Surrogate-model predictions

At the estimated r²SCAN+rVV10 level, a film of TiAl3 (001) [I4/mmm] on VRh3 (100) [Pm-3m] shows a work of separation of 5.99 J/m². According to estimated r²SCAN+rVV10, a film of ZnSiO3 (100) [C2/c] on LaCrO3 (110) [Pnma] has a work of separation of 1.8 J/m². At the estimated r²SCAN+rVV10 level, a film of Cr5B3 (112) [I4/mcm] on Nd (0001) [P63/mmc] shows a work of separation of 3.55 J/m². According to estimated r²SCAN+rVV10, a film of Ta (110) [Im-3m] on W2C (101) [Pbcn] has a work of separation of 5.13 J/m². At the estimated r²SCAN+rVV10 level, a film of HfB2 (11-20) [P6/mmm] on K3P (10-10) [P63/mmc] (remark: this method failed a lab check: work of separation) shows a work of separation of 1.43 J/m². According to estimated r²SCAN+rVV10, a film of LaSn3 (100) [Pm-3m] on Ti3Se4 (10-10) [P63/m] has a work of separation of 1.33 J/m². According to estimated r²SCAN+rVV10, a film of NbB (010) [Cmcm] on Nb5Ge3 (110) [I4/mcm] has a work of separation of 4.4 J/m². According to estimated r²SCAN+rVV10, a film of CsGeI3 (11-20) [R3m] on TlBiS2 (10-14) [R-3m] has a work of separation of 0.23 J/m². At the estimated r²SCAN+rVV10 level, a film of V6Si5 (110) [Ibam] on CaTiO3 (001) [Pnma] (remark: this method failed a lab check: work of separation) shows a work of separation of 1.53 J/m². According to estimated r²SCAN+rVV10, a film of LiGa (100) [Fd-3m] on MgH2 (100) [P42/mnm] (remark: this method failed a lab check: work of separation) has a work of separation of 0.8 J/m². According to estimated r²SCAN+rVV10, Fm-3m Au(111) on Pbcn W2C(111) has a work of separation of 3.4 J/m². According to estimated r²SCAN+rVV10, Ni2B (101) (CuAl2 type) with a Ni (001) overlayer (remark: this method has passed no lab check, and failed one on pairs that react) has a work of separation of 4.69 J/m². According to estimated r²SCAN+rVV10, a film of ZnGeAs2 (110) [I-42d] on ZnSnP2 (110) [I-42d] has a work of separation of 1.81 J/m². According to estimated r²SCAN+rVV10, Immm V3B4(110) on Fd-3m Ti2C(100) has a work of separation of 4.2 J/m². At the estimated r²SCAN+rVV10 level, P63/mmc Tl(0001) on Pnnm PtGe2(110) shows a work of separation of 1.05 J/m². According to estimated r²SCAN+rVV10, Fm-3m Pt(111) on Pm-3n Nb3Sn(110) has a work of separation of 6.09 J/m². According to estimated r²SCAN+rVV10, a film of BAs (110) [F-43m] on CdF2 (111) [Fm-3m] has a work of separation of 1.52 J/m². At the estimated r²SCAN+rVV10 level, a film of V3Ge (111) [Pm-3n] on Sc5Ge3 (0001) [P63/mcm] shows a work of separation of 2.94 J/m². At the estimated r²SCAN+rVV10 level, a film of FeP2 (010) [Pnnm] on AlGaAs2 (112) [P-4m2] [zincblende (110)] shows a work of separation of 1.08 J/m². According to estimated r²SCAN+rVV10, P63mc Ru7B3(0001) on P-3m1 Co2AlSi2(0001) has a work of separation of 4.66 J/m². According to estimated r²SCAN+rVV10, Pnma CaH2(011) on P21/c Ba2Bi2O5(10-1) has a work of separation of 0.8 J/m². At the estimated r²SCAN+rVV10 level, Fm-3m ThN(100) on Cmcm Nb2B3(010) shows a work of separation of 2.31 J/m². According to estimated r²SCAN+rVV10, P6/mmm TiB2(10-11) on P42/mnm GeO2(110) (remark: this method failed a lab check: work of separation) has a work of separation of 1.7 J/m². At the estimated r²SCAN+rVV10 level, a film of YH2 (110) [Fm-3m] on TiSe (10-10) [P63/mmc] shows a work of separation of 1.17 J/m².